rhombohedral YGa2Sn2Bi4 (space group #148)
functional: ML-r²SCAN
ρ(300 K): 69 μΩ-cm

monoclinic La2Sc6PN2 (space group #8)
functional: ML-r²SCAN
ρ(300 K): 117 μΩ-cm

SrZr2N3 (space group P-3m1)
functional: ML-PBEsol + spin-orbit coupling
ρ(300 K): 33 μΩ-cm

tetragonal VPdCuP2 (space group #115)
functional: ML-r²SCAN
ρ(300 K): 47 μΩ-cm

orthorhombic K2BiSe2 (space group #71)
functional: ML-PBEsol + spin-orbit coupling
ρ(300 K): 50 μΩ-cm

Ca2PtAs2 (space group C2/m)
functional: ML-PBEsol
ρ(300 K): 79 μΩ-cm

cubic Y6Si3As4Ir2 (space group #225)
functional: ML-r²SCAN
ρ(300 K): 84 μΩ-cm

tetragonal Ti14V7NiB4N21 (space group #129)
functional: ML-r²SCAN
ρ(300 K): 43 μΩ-cm

monoclinic MgRhSn2 (space group #14)
functional: ML-r²SCAN
ρ(300 K): 42 μΩ-cm

tetragonal Ba2Zr2PtAu4 (space group #139)
functional: ML-r²SCAN
ρ(300 K): 49 μΩ-cm

AlCuP2 (space group P4/nmm)
functional: ML-r²SCAN
ρ(300 K): 20 μΩ-cm

orthorhombic hafnium diarsenide (space group #44)
functional: ML-PBEsol + spin-orbit coupling
ρ(300 K): 43 μΩ-cm